Estimates, from a fitted model

# ML-estimated band-gap energy [eV]; ML-estimated melting temperature [kelvin]; ML-estimated energy of formation [eV/atom]; ML-estimated Young's modulus [gigapascals]; ML-estimated θ_D [kelvin]
Al0.9Ga0.1IO4: 4.29 952 -1.57 68 320
TlSbGa2S6 (space group P2_1/c, no. 14): 2.23 942 -0.60 39 210
In2Ag2SO3: 1.81 1385 -1.09 80 250
ZnHgGe2Sb4: 0.21 698 -0.02 63 220
Ca5Ni3O8: 2.54 2104 -2.49 190 520
RbSr(BTe2)3: 1.79 855 -0.43 22 130
Sr1.92Ba0.08MgWO6: 3.58 2268 -3.01 190 450
Rb3Ba2IrO6: 0.78 1303 -1.95 61 220
EuErCu0.85Ag0.15S3: 1.95 1529 -1.91 80 260
Rb3Dy13S21: 2.17 1851 -2.26 73 250
CaTm2O4: 5.58 2415 -3.75 170 410
C2Ga8S: 1.35 1008 -0.10 130 350
Cs0.2Rb1.8WS4 (space group Pnma, no. 62): 2.57 953 -1.08 17 150
Rb2Zn5P4: 1.49 1268 -0.48 73 300
K9Ga13S24: 3.39 1107 -1.21 37 240
Rb2SnBr3I3 (space group Fm-3m, no. 225): 1.61 712 -1.20 14 110